Values estimated by a neural network for materials that may not exist:

At the ML-r2SCAN and r2SCAN+rVV10 level, MgHfSe₃ (Fddd) shows an ε_s of 22.3.
According to ML-r2SCAN+U, with HSE06's ε∞, Ta₈V₄Cr₃Cu₉O₄₈ (R3̄m) has an ε_s of 22.7.
At the ML-r2SCAN and r2SCAN+rVV10 level, arsenic monoselenide (Pnnm) shows an ε_s of 17.1.
At the ML-r2SCAN meta-GGA level, Ba5Si2N6 (C2/c) shows an ε_s of 24.1.
According to ML-r2SCANh, Nd₃GaS₆ (Cmc2₁) has an ε_s of 12.5.
At the ML-GGA-PBEsol level, La₂RuB₁₀O₁₉ (C2) shows an ε_s of 8.8.
At the ML-r2SCAN, with HSE06's ε∞ level, K3NaFe2O8 (P-3m1) shows an ε_s of 8.7.
According to ML-r2SCAN meta-GGA, NiAs2 (C2/c) has an ε_s of 25.9.